Approximate values from a learned model for materials that may not exist (not first-principles results).

Calculations on orthorhombic VSn3O5 (space group Pmmn, orthorhombic) with ML-DFT-r2SCAN yield a hole DOS effective mass of 5.6 m_0.

Calculations on monoclinic LiBa2SbXeF12 (space group C2/c, monoclinic) with ML-r²SCAN+rVV10 yield an energy separation between the two highest valence bands of 0.001 eV.

With ML-r²SCAN+U, we obtain for monoclinic MoBa2Cl8 (space group C2/m, monoclinic) a ΘCW of -5 K.

Calculations on monoclinic Li6Rb5B11O22 (space group C2, monoclinic) with ML-DFT-r2SCAN yield a conduction-band Fröhlich electron–phonon coupling constant of 4.4.

Calculations on monoclinic InZn11Pd (space group C2/m, monoclinic) with ML-DFT-r2SCAN yield an interband imaginary permittivity ε″ at 2 eV of 25.6.

With ML-DFT-r2SCAN, we obtain for cubic Zn2PtY (space group Fm-3m, cubic) a solar absorptance αs (opaque) of 40.9 %.

With ML-r²SCAN with spin–orbit coupling, we obtain for monoclinic S6H2KN3O7 (space group P21/m, monoclinic) a r2SCAN gap with SOC of 3.08 eV.

Calculations on cubic Ni21Sc2P6 (space group Fm-3m, cubic) with ML-DFT-r2SCAN yield a Young's modulus of 189 GPa.

With ML-r²SCAN+U shifted to the HSE06 gap, we obtain for tetragonal ZnAs2O4 (space group P42/m, tetragonal) a direct absorption onset at α = 10 μm⁻¹ of 5.22 eV.

Calculations on tetragonal In7Pt2Ba (space group I4/mmm, tetragonal) with ML-DFT-r2SCAN yield a minimum unscreened plasma energy over polarizations of 4.27 eV.

With ML-r²SCAN+U, we obtain for Fe2Ta3P6O24Te (space group P1) a largest sphere-integrated spin magnetic moment of 3.56 Bohr magnetons.

With ML-r²SCAN+U shifted to the HSE06 gap, we obtain for tetragonal Rh2NiO4 a predicted absorption onset relative to the band gap of 0.172 eV.

Calculations on trigonal BiNbCe4Sr6Se2N3 (space group P3m1, trigonal) with ML-r²SCAN+rVV10 yield a ρ of 5.47 g/cc.

With ML-r²SCAN+rVV10, we obtain for RbCl2 (space group I41/a) a V/N of 31.2 Å3/atom.

With ML-r²SCAN with spin–orbit coupling, we obtain for triclinic CuSc3O6 (space group P-1, triclinic) a conduction-band spin-splitting coefficient α of 0.0000 eV Å.

With ML-r²SCAN shifted to the HSE06 gap, we obtain for Cu2GaInSe2S2 (space group C2) an index of refraction at 589 nm of 3.02.

Calculations on cubic Bi5AgSe8 (space group F-43m, cubic) with ML-r²SCAN+rVV10 and r²SCAN yield an effective longitudinal optical phonon frequency of 19.8 meV.

Calculations on V2AlO4 (space group Cmcm) with ML-r²SCAN+U yield a maximum phonon gap width Δω_max of 11 cm^-1.

With ML-DFT-r2SCAN, we obtain for rhombohedral VRuBa2O6 (space group R-3m, rhombohedral) an E_coh with spin-orbit coupling of 5.70 eV/atom.

With ML-DFT-r2SCAN, we obtain for tetragonal SnLa2Tm2 (space group P42/mnm, tetragonal) a B/G ratio of 1.70.

Calculations on orthorhombic Ga2ZnAg (space group Cmcm, orthorhombic) with ML-DFT-r2SCAN yield a vibrational contribution to the free energy at 1000 K of -498 meV/atom.

With ML-DFT-r2SCAN, we obtain for orthorhombic Rh4Ru3PdY8 (space group Immm, orthorhombic) a characteristic Debye temperature Θ of 296 K.

Calculations on rhombohedral La2Ca3As10 (space group R-3m, rhombohedral) with ML-r²SCAN+rVV10 yield an Im(ε) at 633 nm of 9.9.

With ML-DFT-r2SCAN, we obtain for tetragonal GaRu2La5 (space group I4/mcm, tetragonal) an elastic stiffness C11 of 67 GPa.